Surrogate-model predictions

surrogate r2SCAN+rVV10 predicts that Sr(001) on Si-ended CoSi(111) (FeSi structure) (remark: this method has passed no lab check, and failed one on pairs that react) has an interfacial work of separation of 2.28 J m-2.

surrogate r2SCAN+rVV10 predicts that the orthorhombic ScGe(010)/hexagonal PtSn(101̄0) interface has an interfacial work of separation of 1.93 J m-2.

surrogate r2SCAN+rVV10 gives I4/mcm CoSn2(101) on P42/mnm TaO2(100) an interfacial work of separation of 0.87 J m-2.

surrogate r2SCAN+rVV10 gives the tetragonal BAsO₄(100)/cubic BaS(100) interface an interfacial work of separation of 0.48 J m-2.

surrogate r2SCAN+rVV10 gives the fcc Cu(111)/monoclinic Pd₅B₂(100) interface an interfacial work of separation of 3.09 J m-2.

surrogate r2SCAN+rVV10 predicts that the rhombohedral BiI₃(011̄2)/cubic GaN(110) interface has an interfacial work of separation of 0.54 J m-2.

surrogate r2SCAN+rVV10 gives the cubic LaMg(100)/rhombohedral Sr₂NI(101̄1) interface (remark: this method failed a lab check: work of separation) an interfacial work of separation of 0.82 J m-2.

surrogate r2SCAN+rVV10 predicts that the orthorhombic ScSi(001)/orthorhombic Pt₃Ge₂(001) interface has an interfacial work of separation of 2.35 J m-2.